Surrogate-model predictions

estimated hybrid DFT (HSE06) run on monoclinic Ga2O3, Zr_{Ga}-Mo_{Ga} pair finished: E_bind (positive if bound) for neutral pair from neutral constituents = 0.08 eV
surrogate hybrid DFT (HSE06) run on zinc-blende GaAs, Na_{i}-C_{Ga} pair finished: E_bind (positive if bound) for neutral pair from neutral constituents = 0.79 eV
surrogate hybrid DFT (HSE06) run on Si (Fd-3m, cubic), interstitial ruthenium diffusion, diamond-cubic, doubly positive finished: migration barrier = 1.29 eV
surrogate hybrid DFT (HSE06) run on cubic diamond (C), Be_{i}-Ge_{C} pair (remark: shallow levels aren't counted) finished: transition level ε(+1/0) measured from the VBM = 3.26 eV